Values estimated by a neural network:

ML-r²SCAN+rVV10 run on RuAl2(111)/orthorhombic CsPbBr3(010) (remark: this method failed a lab check) finished: ideal work of separation = 0.89 J m-2
ML-r2SCAN run on Cu4TiTe4 (#215) finished: isotope-pure κph at T = 300 K, averaged over directions (BTE, r2SCAN) = 4.5 W m-1 K-1
an ML model of the study of a defect (r²SCAN+rVV10, against HSE06's band edges) run on ZnIn4P4S (#160), As at the S position (remark: further charges may be stable) finished: mid-gap defect formation energy in the most favourable chemical-potential limit = 0.10 eV
ML-r2SCAN run on MgMoNi6 (#123), (101) slab finished: energy of hydrogen adsorption with the regularized-restored SCAN (r²SCAN) functional = -0.96 eV
ML-HSE06 run on GeSeTe (#14), interstitial Te (remark: further charges may be stable) finished: trap level Et − Ev (+1/0) = 0.42 eV
ML-HSE06+SOC run on In0.5625Ga0.4375As/In0.0625Al0.5625Ga0.375As0.375Sb0.625 heterojunction grown on GaAs(001) (remark: this method failed a lab check) finished: conduction band discontinuity ΔEc (positive if higher in In0.0625Al0.5625Ga0.375As0.375Sb0.625) = 0.63 eV
ML-HSE06 run on RbTl2UBr6 (#141) finished: predicted energy band gap = 2.63 eV
ML-r2SCAN run on a-Zr74N26 (remark: a learned potential made the glass; the modulus is about 15% above a fully relaxed glass's) finished: elastic modulus = 125 GPa
an ML model of a dielectric-dependent hybrid+SOC run on SrHfO3/YSc0.25In0.75O3 heterojunction grown on BaTiO3(001) (remark: this method failed a lab check) finished: valence band discontinuity ΔEv (positive if higher in SrHfO3) = -0.59 eV
ML-HSE06 run on Y2Ta4SnSe2O12 (#12) finished: predicted energy band gap = 2.02 eV
ML-r²SCAN+rVV10 run on amorphous Ta86La14 alloy (density 3.399 g/cm³) (remark: a learned potential made the glass) finished: elastic modulus = 207 GPa
ML-r²SCAN+rVV10 with HSE06 band edges run on Pm-3m CsHgF3(100) on P-1 In4Sn3O12(001) finished: valence band discontinuity ΔEv (positive if higher in CsHgF3) = 0.43 eV
ML-HSE06 run on SrMgP3O2N5 (#14), Fe at the Mg position (remark: further charges may be stable) finished: trap level Et − Ev (+1/0) = 1.27 eV
ML-r2SCAN run on HfSi2 (Fddd), (001) surface finished: workfunction = 3.52 eV
ML-r2SCAN run on TiIr2Ge (#139), (114) slab finished: surface energy per unit area = 1.81 J m-2
ML-r²SCAN+rVV10 with HSE06 band edges run on Ir(110)/ML HfSe2 junction (remark: this method failed a lab check) finished: electron barrier height = 0.42 eV
ML-r²SCAN+rVV10 run on La3InTe6 (#36), (110) slab finished: VBM depth below vacuum = 4.90 eV
ML-r²SCAN+rVV10 run on Ir(001) on W2C(111) (ζ-Fe2N structure) (remark: this method failed a lab check) finished: ideal work of separation = 4.91 J m-2
ML-r2SCAN run on SrNi2Ga5 (#71) finished: ħω_p = 4.94 eV
ML-r2SCAN run on PrSF (#129) finished: static dielectric constant ε0 = 15.1
ML-r²SCAN+rVV10 run on amorphous 29.2Al2O3·31.9TiO2·29.2ZrO2·9.7La2O3 (remark: a learned potential made the glass) finished: elastic modulus = 124 GPa
ML-r²SCAN+U and HSE06 run on CsScH2As2O8 (#2) finished: static dielectric constant ε0 = 7.8
ML-HSE06 run on ZnSnP2 (#122), Al at the Zn position (remark: further charges may be stable) finished: trap level Et − Ev (+1/0) = 1.65 eV
ML-r²SCAN+rVV10 with HSE06 band edges run on Al(111)/ML MoTe2 junction (remark: this method failed a lab check) finished: electron barrier height = 0.45 eV
ML-HSE06+SOC run on Ge0.875Sn0.125/ZnS0.1875Se0.8125 on GaAs(110) (remark: this method failed a lab check) finished: conduction band discontinuity ΔEc (positive if higher in ZnS0.1875Se0.8125) = 0.23 eV
ML-r2SCAN run on Si–La–O–N glass (25 at.% Si, 12.3 at.% La, 51.4 at.% O and 11.3 at.% N) (remark: a learned potential made the glass) finished: ΔEf = -2.84 eV per atom
ML-HSE06+SOC run on ZnTe/AlAs0.125Sb0.875 heterojunction grown on InP(001) (remark: this method failed a lab check) finished: valence band discontinuity ΔEv (positive if higher in ZnTe) = -0.33 eV
ML-HSE06+SOC run on Hg0.4375Cd0.5625S/GaAs0.875Sb0.125 on GaSb(001) (remark: this method failed a lab check) finished: conduction band discontinuity ΔEc (positive if higher in GaAs0.875Sb0.125) = 0.27 eV
ML-r2SCAN run on crystalline Mo3Zn on amorphous ZrO2 (remark: a learned potential made the glass) finished: work per unit area to separate the interface without relaxation = 2.39 J m-2
ML-r²SCAN+rVV10 with HSE06 band edges run on Ba5Ta4O15(0001) grown on GdTaO4(001) (remark: 4f levels left out) finished: valence band discontinuity ΔEv (positive if higher in Ba5Ta4O15) = 0.92 eV
ML-r²SCAN with HSE06 band edges run on CdP4 (#14), Be interstitial defect, in the growth that favours it most (remark: further charges may be stable) finished: formation energy (EF = Eg/2) = 1.96 eV
ML-r2SCAN run on RbHg4In2Ga3Se6S6 (#1) finished: clamped-ion permittivity ε∞ computed with the r2SCAN functional = 6.43